crystal	theory	remark	n-SBH [eV]
IrTe2/PtTe2 monolayer contact	ML-r2SCAN+rVV10 with HSE06 band edges	this method failed a lab check	0.74
NbN(100)/InSe monolayer contact	ML-r2SCAN+rVV10 with HSE06 band edges	this method failed a lab check	0.27